Properties predicted by machine learning (not first-principles results).

ML-r2SCAN+rVV10 with HSE06 band edges run on tetragonal LaOF (100) deposited on cubic Si (100) finished: band offset VBM(LaOF) − VBM(Si) = -3.49 eV
ML-r2SCAN+rVV10 with HSE06 band edges run on loellingite FeAs2 (010) deposited on enargite Cu3AsS4 (110) finished: band offset VBM(FeAs2) − VBM(Cu3AsS4) = -0.41 eV
ML-r2SCAN+rVV10 with HSE06 band edges run on cubic BaTe (100) deposited on Ruddlesden-Popper Ba2ZrS4 (001) finished: band offset VBM(BaTe) − VBM(Ba2ZrS4) = 0.66 eV
ML-r2SCAN+rVV10 with HSE06 band edges run on cubic KCl (100) deposited on hexagonal InN (11-20) finished: band offset VBM(KCl) − VBM(InN) = -2.85 eV
ML-r2SCAN+rVV10 with HSE06 band edges run on cubic AgCl (110) deposited on cubic BaSe (100) finished: band offset VBM(AgCl) − VBM(BaSe) = -0.34 eV
ML-r2SCAN+rVV10 with HSE06 band edges run on R-3m CuGaO2(01-12) on P21/c SrNb2O6(011), fit 2 finished: band offset VBM(CuGaO2) − VBM(SrNb2O6) = 1.84 eV
ML-r2SCAN+rVV10 with HSE06 band edges run on Pnma CaSnO3(010) on I-42d AgInS2(110) finished: band offset VBM(CaSnO3) − VBM(AgInS2) = -2.02 eV
ML-r2SCAN+rVV10 with HSE06 band edges run on orthorhombic BiF3 (101) deposited on hexagonal MoTe2 (0001) finished: band offset VBM(BiF3) − VBM(MoTe2) = -3.73 eV
ML-r2SCAN+rVV10 with HSE06 band edges run on orthorhombic SrSnO3 (010) deposited on trigonal MgBe2N2 (10-11) finished: band offset VBM(SrSnO3) − VBM(MgBe2N2) = -2.12 eV
ML-r2SCAN+rVV10 with HSE06 band edges run on I-42d MgGeP2(001) on P63/mmc CuAlO2(10-10) finished: band offset VBM(MgGeP2) − VBM(CuAlO2) = 1.05 eV
ML-r2SCAN+rVV10 with HSE06 band edges run on Fm-3m BaS(100) on R-3m NaTmS2(10-14) (remark: 4f levels left out) finished: band offset VBM(BaS) − VBM(NaTmS2) = -0.11 eV
ML-r2SCAN+rVV10 with HSE06 band edges run on P4/nmm ThOTe(001) on Fm-3m NaBr(100) finished: band offset VBM(ThOTe) − VBM(NaBr) = 1.52 eV
ML-r2SCAN+rVV10 with HSE06 band edges run on P-3m1 MgCl2(0001) on Cm ScAl3N4(010) [wurtzite (11-20)] finished: band offset VBM(MgCl2) − VBM(ScAl3N4) = -3.08 eV
ML-r2SCAN+rVV10 with HSE06 band edges run on hexagonal GaS (0001) deposited on cubic ErNiSb (100) (remark: 4f levels left out) finished: band offset VBM(GaS) − VBM(ErNiSb) = -1.88 eV
ML-r2SCAN+rVV10 with HSE06 band edges run on P63mc MgTe(11-20) on Fm-3m RbCl(100), fit 2 finished: band offset VBM(MgTe) − VBM(RbCl) = 2.56 eV
ML-r2SCAN+rVV10 with HSE06 band edges run on tetragonal MgF2 (100) deposited on antifluorite Li2O (111) finished: band offset VBM(MgF2) − VBM(Li2O) = -5.76 eV
ML-r2SCAN+rVV10 with HSE06 band edges run on rhombohedral Ba2BiSbO6 (11-20) deposited on vacancy-ordered double perovskite Cs2ZrCl6 (111) finished: band offset VBM(Ba2BiSbO6) − VBM(Cs2ZrCl6) = 2.42 eV
ML-r2SCAN+rVV10 with HSE06 band edges run on tetragonal SnF4 (001) deposited on AlGaO3 (0001) (P63/mmc), lattice match 2 finished: band offset VBM(SnF4) − VBM(AlGaO3) = -3.43 eV
ML-r2SCAN+rVV10 with HSE06 band edges run on trigonal SiO2 (10-11) deposited on tetragonal AgInSe2 (110) finished: band offset VBM(SiO2) − VBM(AgInSe2) = -3.42 eV
ML-r2SCAN+rVV10 with HSE06 band edges run on β-Zr2N2S (0001) deposited on orthorhombic AgCu2PS4 (010) finished: band offset VBM(Zr2N2S) − VBM(AgCu2PS4) = -0.10 eV
ML-r2SCAN+rVV10 with HSE06 band edges run on rhombohedral RbErS2 (0001) deposited on orthorhombic KNbO3 (100) (remark: 4f levels left out) finished: band offset VBM(RbErS2) − VBM(KNbO3) = 2.66 eV
ML-r2SCAN+rVV10 with HSE06 band edges run on wurtzite-stannite Cu2MgSiSe4 (110) deposited on orthorhombic Si2N2O (100), lattice match 4 finished: band offset VBM(Cu2MgSiSe4) − VBM(Si2N2O) = 2.36 eV
ML-r2SCAN+rVV10 with HSE06 band edges run on orthorhombic K2S3 (100) deposited on cubic InP (110) finished: band offset VBM(K2S3) − VBM(InP) = -0.40 eV
ML-r2SCAN+rVV10 with HSE06 band edges run on tetragonal Ag2BaGeS4 (100) deposited on hexagonal LaSeF (10-12) finished: band offset VBM(Ag2BaGeS4) − VBM(LaSeF) = 0.93 eV